Machine-learning estimates for possibly hypothetical materials

Formula; Symmetry; Case; Theory; Remark; Result
1L-ZrSe3/magnesium(0001) interface; -; -; ML-r2SCAN+rVV10; -; unrelaxed interfacial cleavage energy 1.63 J m-2
Mo(Ru) alloy at 750 K; -; -; ML-r2SCAN meta-GGA; -; ΔG_seg at grain boundaries -0.93 eV
Mg4Al2Te7; P222; -; ML-r2SCAN meta-GGA; -; predicted energy gap 2.57 eV
gallium arsenide/In0.125Al0.6875Ga0.1875As0.875P0.125 interface, (110) orientation, at the in-plane lattice constant of Ge; -; -; ML-HSE06 + spin-orbit coupling; this method failed a lab check; valence-band offset (GaAs minus In0.125Al0.6875Ga0.1875As0.875P0.125) 0.40 eV
Cu2ZnSiTe3S; Cm; Au on Te's site, in the growth that favours it most; ML-r2SCAN with HSE06 band edges; further charges may be stable; defect formation energy E^f for a mid-gap Fermi level 1.69 eV
Ba6Sc2W3O18; R-3m; -; ML-HSE06 hybrid DFT; -; clamped-ion dielectric permittivity ε(∞) 4.29
BaGa2O(BO3)2; R32; F dopant on an O site; ML-r2SCAN with HSE06 band edges; further charges may be stable; (+1/0) charge transition level above the VBM 4.30 eV
Zn26GeS27; F-43m; -; ML-r2SCAN and r2SCAN+rVV10; -; clamped-ion dielectric permittivity ε(∞) 5.75